Mg5AlCu4 [P4/mmm] by ML-r²SCAN -> interband ε2 averaged over 800–2500 nm 42
Sr₁₅Ca₅Cd₈Au₂₀F₄ [P3̄m1] by ML-r2SCAN+rVV10 -> interband ε2 averaged over 800–2500 nm 32
CaZn₈Al₄ [I4/mmm] by ML-r²SCAN -> interband ε2 averaged over 800–2500 nm 74
La₂Zr₄Si₄Ni₃ [P4mm] by ML-r²SCAN -> interband ε2 averaged over 800–2500 nm 33